{"formula": "Ga2Y7CaGe2", "sg": "P4/mmm, tetragonal", "xc": "ML-r2SCAN meta-GGA", "resistivity times mean free path along worst axis [×10⁻¹⁶ Ω m²]": 85}
{"formula": "Ga2GeS", "sg": "I-42d, tetragonal", "xc": "ML-HSEsol, of the electrons alone, at long wavelengths", "birefringence": 0.123}
{"formula": "amorphous WO3–SiO2 (96 mol% WO3, 4 mol% SiO2)", "xc": "ML-r²SCAN+rVV10", "remark": "a learned potential made the glass", "mean bond length [Å]": 1.846}
{"formula": "FeMn2Mg3", "sg": "I4/mmm, tetragonal", "xc": "ML-r2SCAN meta-GGA", "least unscreened plasma energy over polarisations [eV]": 2.64}